At the ML-r2SCAN level, Ti2Pd on AlGaN2(000-1) shows an interfacial energy γ of -0.60 J/m^2.

At the ML-r2SCAN+rVV10 with HSE06 band edges level, the Na$_{2}$Te (110)/Li$_{2}$Te (110) heterointerface shows a band offset VBM(film) − VBM(substrate) of -0.28 eV.

According to ML-r2SCAN+rVV10, a neutral Ca vacancy in CaCd3Se4 [P-43m] (Ca-rich) has an energy of formation of 6.35 eV.

According to ML-r2SCAN, a-Al$_{2}$O$_{3}$ covered by Ni$_{3}$Ti (remark: a learned potential made the glass; this method failed a lab check) has a metal gate effective work function of 4.22 eV.

According to ML-r2SCAN, the (111) surface of Fe2TiSn [Fm-3m] has a specific surface energy of 1.88 J/m^2.

At the ML-r2SCAN level, Cu$_{3}$AgTeAu(11$\bar{2}$1) [P$\bar{6}$m2] shows a vacuum work function of 4.54 eV.

According to ML-r2SCAN, LiGeSeTe [P-1] has a r2SCAN high-frequency relative permittivity of 7.49.

According to ML-r2SCAN, TaS2 on In2AsP(110) has an interfacial energy γ of 0.37 J/m^2.

At the ML-r2SCAN+rVV10 with HSE06 band edges level, a hydrogen interstitial in TiS$_{2}$ [P$\bar{3}$m1] (remark: further charges may be stable) shows a (+1/0) donor level above the valence band of 0.60 eV.

At the ML-r2SCAN level, NiZrWN$_{4}$ [P1] shows a ΔH$_{f}$ of -0.72 eV/atom.

According to ML-RPBE, Nd$_{6}$Pd$_{13}$Zn$_{4}$(110) [Im$\bar{3}$m] has a RPBE E$_{ad}$(CH$_{3}$) of 0.47 eV.

According to ML-r2SCAN+U, ordered Na$_{0.5}$Li$_{0.5}$CaNiV$_{2}$P$_{3}$O$_{12}$ [P1] has an estimated band gap of 1.32 eV.

According to ML-r2SCAN, Fe2Co2Hg7 [R-3m] has a modulus of rigidity of 17.9 GPa.

At the ML-r2SCAN+rVV10 level, AgMg (110) deposited on ε-TaN-type TaN (10$\bar{1}$1) (remark: this method failed a lab check) shows a work of interfacial separation per unit area of 2.11 J/m^2.

At the ML-r2SCAN level, the CaAu$_{5}$–β-Ga$_{2}$O$_{3}$ (100) interface shows an interfacial energy γ of -0.55 J/m^2.

At the ML-r2SCAN level, Ca$_{3}$GeO$_{5}$(001) [P4/ncc] (from the bulk band edges) shows a valence band maximum below the vacuum level of 3.44 eV.

According to ML-r2SCAN, CaGeMgO$_{6}$ [P$\bar{3}$1c] has a conduction-band effective mass of 2.23 mₑ.

At the ML-r2SCAN level, Cs$_{2}$Li$_{2}$TiSe$_{4}$ [P4$_{2}$/mcm] shows a ΔH$_{f}$ of -1.51 eV/atom.

At the ML-r2SCAN+rVV10 level, the CSiSe bilayer (remark: this method failed a lab check) shows a separation work of 0.300 J/m^2.

According to ML-RPBE, Ru$_{3}$Ni$_{2}$(10$\bar{1}$1) [R$\bar{3}$m] has a RPBE E$_{ad}$(OH) of -0.23 eV.

According to ML-r2SCAN, TaCrGaN [P$\bar{3}$m1] has a Drude plasma energy ħΩ_p of 2.74 eV.

At the ML-r2SCAN+rVV10 level, amorphous Se-S-Si-Ga (35 at.% S, 16 at.% Si and 11 at.% Ga, balance Se) (remark: a learned potential made the glass) shows a density of 3.11 g cm⁻³.

At the ML-r2SCAN level, an amorphous SiO$_{2}$–HfO$_{2}$ dielectric stack whose Eu–Sc–O interlayer contains 10.9×10¹⁴ cations per square centimetre (50% Eu and 50% Sc) (remark: a learned potential made the glass; this method failed a lab check; the HfO2 is largely crystalline) shows a shift in threshold voltage of -0.275 V.

According to ML-r2SCAN+rVV10, SbBiP$_{2}$ [Cm] has a bulk modulus B$_{0}$ of 40.9 GPa.